{"compound": "Tl(0001)/rutile-type RuO₂(110) interface", "method": "ML-r²SCAN+rVV10", "remark": "this method failed a lab check", "ideal work of separation (W_sep) [J m-2]": 1.5}
{"compound": "La4Al2FeN7", "space_group": "P-1", "method": "ML-DFT (r2SCAN)", "K0 [GPa]": 134}
{"compound": "KBiCu₂F₈", "space_group": "I422, #97", "system": "(112) surface plane, from the bulk band edges", "method": "ML-DFT (r2SCAN)", "VBM depth below vacuum [eV]": 7.5}
{"compound": "amorphous S65Si24Ge11 oxide", "method": "ML-r²SCAN+rVV10", "remark": "a learned potential made the glass", "mass density ρm [g/cm3]": 2.8}
{"compound": "Rb₂LiPS₄", "space_group": "Fddd, #70", "system": "Ni interstitial (Niᵢ)", "method": "an ML model of the study of a defect (r²SCAN+rVV10, against HSE06's band edges)", "remark": "further charges may be stable", "E_f(defect) at EF = (EV + EC)/2 for the most favorable chemical potentials [eV]": 1.7}
{"compound": "YScS3", "space_group": "C2/c", "system": "S migration by the interstitial mechanism, path: the easiest", "method": "ML-r²SCAN+rVV10 on a learned potential's paths", "migration barrier Em [eV]": 0.6}
{"compound": "6H-SiC(0001̄)/ScPd interface", "method": "ML-r²SCAN with HSE06 band edges", "remark": "this method failed a lab check", "n-type Schottky barrier [eV]": 1.5}
{"compound": "CuMg2O3", "space_group": "C2/m", "system": "at 300 K", "method": "ML-DFT (r2SCAN)", "kL (no isotope scattering) [W/m-K]": 16}
{"compound": "K(110)/TiO₂(101) (anatase type) interface", "method": "ML-r²SCAN+rVV10", "remark": "this method failed a lab check", "ideal work of separation (W_sep) [J m-2]": 1.0}
{"compound": "cubic Lu₂Ti₂O₇(100) contacted by rutile RuO₂(100)", "method": "ML-r²SCAN+rVV10 with HSE06 band edges", "remark": "this method failed a lab check", "n-type Schottky barrier [eV]": 2.0}
{"compound": "Na₂SiAs₂", "space_group": "Ibam, #72", "method": "ML-DFT (r2SCAN)", "isotopically pure average lattice thermal conductivity at 300 K (r2SCAN, BTE) [W/m-K]": 1.5}
{"compound": "ZrPdPtNi", "space_group": "P6₃mc, #186", "method": "ML-DFT (r2SCAN)", "G [GPa]": 79}
{"compound": "LiPd7", "space_group": "Fm-3m", "system": "neutral Pd vacancy, Pd-rich", "method": "ML-DFT (LDA)", "E_f [eV]": 1.2}
{"compound": "ZnTa2O6", "space_group": "C2/m", "system": "(31-1) surface", "method": "ML-r²SCAN+U", "E_surf [J m-2]": 0.9}
{"compound": "Rb₂NpS₃", "space_group": "C2/m, #12", "method": "ML-r²SCAN and r²SCAN+rVV10", "ε∞": 4.6}
{"compound": "La3C3Se2", "space_group": "C2/c", "method": "ML-r²SCAN+rVV10", "estimated bandgap [eV]": 0.0}